Estimates for ideal, clean interfaces

At the ML-estimated r2SCAN+rVV10 level, rhombohedral HgIn(01-12)/HfO2(210) [Pca2_1] (remark: this method failed a lab check: work of separation) shows an ideal work of separation (W_sep) of 0.9 J m-2.
According to ML-estimated r2SCAN+rVV10, Pt(111) on YAlO3(010) (orthorhombic perovskite structure) (remark: this method failed a lab check: a work of adhesion's change between two substrates) has a separation work of 2 J m-2.
According to ML-estimated r2SCAN+rVV10, Fdd2 Ag2O3(010) on F-43m BN(100) has an ideal work of separation (W_sep) of 5.2 J m-2.
According to ML-estimated r2SCAN+rVV10, tetragonal Ba2Nb5O9(001)/W(100) [Im-3m] has an ideal work of separation (W_sep) of 2.7 J m-2.
According to ML-estimated r2SCAN+rVV10, hexagonal Dy(0001)/hexagonal AlB2(0001) has an ideal work of separation (W_sep) of 4.5 J m-2.
According to ML-estimated r2SCAN+rVV10, tetragonal Pa(101)/rhombohedral LaCuO2(01-12) (remark: this method failed a lab check: work of separation) has an ideal work of separation (W_sep) of 3.1 J m-2.
At the ML-estimated r2SCAN+rVV10 level, cubic NdPt2(100)/orthorhombic SrBi2Ta2O9(100) (remark: this method failed a lab check: work of separation) shows an ideal work of separation (W_sep) of 3 J m-2.
According to ML-estimated r2SCAN+rVV10, cubic Ag(111)/orthorhombic BaZnF4(110) (remark: this method failed a lab check: work of separation) has an ideal work of separation (W_sep) of 0.4 J m-2.
According to ML-estimated r2SCAN+rVV10, cubic ZrW2(100)/hexagonal Tb(10-10) has an ideal work of separation (W_sep) of 3.6 J m-2.
At the ML-estimated r2SCAN+rVV10 level, cubic Ti3InN(100)/rhombohedral KDyS2(0001) (remark: this method failed a lab check: work of separation) shows an ideal work of separation (W_sep) of 0.3 J m-2.
According to ML-estimated r2SCAN+rVV10, tetragonal Co2B(101)/tetragonal MoSi2(001) has an ideal work of separation (W_sep) of 4.4 J m-2.
At the ML-estimated r2SCAN+rVV10 level, P63/mmc Ti2AlC(0001) on R-3m RbSmSe2(10-14) (remark: this method failed a lab check: work of separation) shows an ideal work of separation (W_sep) of 1.8 J m-2.
At the ML-estimated r2SCAN+rVV10 level, I41/amd YSi2(101) on Cmce Ga(001) shows an ideal work of separation (W_sep) of 1.6 J m-2.
At the ML-estimated r2SCAN+rVV10 level, cubic NbC(100)/orthorhombic Y4C5(110) shows an ideal work of separation (W_sep) of 1.8 J m-2.
According to ML-estimated r2SCAN+rVV10, rhombohedral Fe2O3(10-11)/rhombohedral Bi2Te2Se(0001) has an ideal work of separation (W_sep) of 0.4 J m-2.
At the ML-estimated r2SCAN+rVV10 level, orthorhombic LiC(112)/hexagonal MoTe2(0001) shows an ideal work of separation (W_sep) of 0.3 J m-2.
According to ML-estimated r2SCAN+rVV10, Pm-3m MgAu(110) on Pnma Ca3SiO(100) (remark: this method failed a lab check: work of separation) has an ideal work of separation (W_sep) of 1.1 J m-2.
At the ML-estimated r2SCAN+rVV10 level, Mg-terminated MgB2(0001) covered by Ta(110) (remark: this method has passed no lab check, and failed one on pairs that react) shows a separation work of 3.1 J m-2.
At the ML-estimated r2SCAN+rVV10 level, tetragonal NbIr(101)/hexagonal Ti5Si3(0001) shows an ideal work of separation (W_sep) of 4.4 J m-2.
According to ML-estimated r2SCAN+rVV10, Cmcm HfSi2(010) on I4/mmm Hf3Te2(001) has an ideal work of separation (W_sep) of 1.6 J m-2.
At the ML-estimated r2SCAN+rVV10 level, cubic ZrRu(111)/hexagonal Hf5Ge3(10-11) shows an ideal work of separation (W_sep) of 4.4 J m-2.
At the ML-estimated r2SCAN+rVV10 level, cubic KH(110)/cubic ThO2(110) shows an ideal work of separation (W_sep) of 1.1 J m-2.
At the ML-estimated r2SCAN+rVV10 level, Fm-3m ThGe(100) on Fm-3m NaF(100) (remark: this method failed a lab check: work of separation) shows an ideal work of separation (W_sep) of 0.5 J m-2.
According to ML-estimated r2SCAN+rVV10, hexagonal Nb2GaC(0001)/orthorhombic Cs2S(100) (remark: this method failed a lab check: work of separation) has an ideal work of separation (W_sep) of 0.7 J m-2.
At the ML-estimated r2SCAN+rVV10 level, monoclinic ScNbO4(010)/trigonal Li2ZrF6(10-10) shows an ideal work of separation (W_sep) of 1.2 J m-2.
According to ML-estimated r2SCAN+rVV10, Cmcm NiB(111) on I4/mmm OsAl2(001) (remark: this method failed a lab check: work of separation) has an ideal work of separation (W_sep) of 2.8 J m-2.
According to ML-estimated r2SCAN+rVV10, cubic ScPt3(111)/cubic ScAl3(111) has an ideal work of separation (W_sep) of 4.3 J m-2.
At the ML-estimated r2SCAN+rVV10 level, trigonal BaSb2O6(10-12)/tetragonal CoF2(100) shows an ideal work of separation (W_sep) of 0.8 J m-2.
At the ML-estimated r2SCAN+rVV10 level, rhombohedral Sb2Te3(0001)/trigonal GeO2(10-10) shows an ideal work of separation (W_sep) of 0.6 J m-2.
At the ML-estimated r2SCAN+rVV10 level, hexagonal WC(10-10)/orthorhombic Rb2P3(001) (remark: this method failed a lab check: work of separation) shows an ideal work of separation (W_sep) of 0.7 J m-2.
At the ML-estimated r2SCAN+rVV10 level, tetragonal Ti3Ge(110)/cubic Ge(111) (remark: this method failed a lab check: work of separation) shows an ideal work of separation (W_sep) of 2.4 J m-2.
According to ML-estimated r2SCAN+rVV10, I4/mcm TiSb2(110) on Pm-3m CoGa(110) has an ideal work of separation (W_sep) of 2.2 J m-2.